Machine-learning estimates, not calculations

Q: What does ML-estimated r2SCAN+rVV10 give for the cubic LiTl(110)/cubic silver(111) interface?
A: The work per unit area to separate the interface into two free surfaces is 1.53 J m-2.

Q: What does ML-estimated r2SCAN+rVV10 give for the cerium(001)/lithium gallate (100) (β-NaFeO2 structure) interface (remark: this method failed a lab check: a work of adhesion's change between two substrates)?
A: The reversible work per unit area to separate the interface into two free surfaces is 2.4 J m-2.

Q: What does ML-estimated r2SCAN+rVV10 give for the tetragonal titanium trialuminide (001)/orthorhombic YGe(001) interface?
A: The work per unit area to separate the interface into two free surfaces is 2.23 J m-2.

Task: estimate the ML-estimated r2SCAN+rVV10 result for the tetragonal Zr2Ni(101)/orthorhombic LaAsTe(101) interface (remark: this method failed a lab check: work of separation).
Answer: work per unit area to separate the interface into two free surfaces 1.9 J m-2

Q: What does ML-estimated r2SCAN+rVV10 give for the cubic calcium fluoride (110)/trigonal calcium iodide (0001) interface?
A: The work per unit area to separate the interface into two free surfaces is 0.22 J m-2.

Task: estimate the ML-estimated r2SCAN+rVV10 result for I41/amd YSi2(001) on Fm-3m NaCl(100) (remark: this method failed a lab check: work of separation).
Answer: work per unit area to separate the interface into two free surfaces 0.38 J m-2

Task: estimate the ML-estimated r2SCAN+rVV10 result for the cubic YNiBi(110)/tetragonal zinc tin antimonide (110) interface.
Answer: work per unit area to separate the interface into two free surfaces 1.78 J m-2

Q: What does ML-estimated r2SCAN+rVV10 give for the cubic YbIn(100)/hexagonal niobium disilicide (10-10) interface?
A: The work per unit area to separate the interface into two free surfaces is 2.41 J m-2.

Task: estimate the ML-estimated r2SCAN+rVV10 result for the orthorhombic SRO(010)/tetragonal CuAu(101) interface.
Answer: work per unit area to separate the interface into two free surfaces 1.77 J m-2

Task: estimate the ML-estimated r2SCAN+rVV10 result for the cubic titanium nitride (100)/tetragonal actinium oxychloride (001) interface (remark: this method failed a lab check: work of separation).
Answer: work per unit area to separate the interface into two free surfaces 0.46 J m-2

Task: estimate the ML-estimated r2SCAN+rVV10 result for the orthorhombic potassium triselenide (110)/orthorhombic magnesium germanium nitride (100) interface.
Answer: work per unit area to separate the interface into two free surfaces 0.66 J m-2

Task: estimate the ML-estimated r2SCAN+rVV10 result for P63/mmc Cr2AlC(0001) on Pm-3m YPt3(100).
Answer: work per unit area to separate the interface into two free surfaces 5.37 J m-2

Q: What does ML-estimated r2SCAN+rVV10 give for the cubic hafnium nitride (100)/tetragonal Gd2BiO2(103) interface?
A: The work per unit area to separate the interface into two free surfaces is 1.83 J m-2.

Q: What does ML-estimated r2SCAN+rVV10 give for the orthorhombic bismuth trifluoride (101)/monoclinic gadolinium tantalate (010) interface?
A: The work per unit area to separate the interface into two free surfaces is 1.04 J m-2.

Task: estimate the ML-estimated r2SCAN+rVV10 result for the monoclinic niobium ditelluride (20-1)/cubic copper(100) interface.
Answer: work per unit area to separate the interface into two free surfaces 1.34 J m-2

Q: What does ML-estimated r2SCAN+rVV10 give for the CuZn(110)/B-terminated aluminum diboride (0001) (aluminium diboride structure) interface (remark: this method has passed no lab check, and failed one on pairs that react)?
A: The reversible work per unit area to separate the interface into two free surfaces is 2.82 J m-2.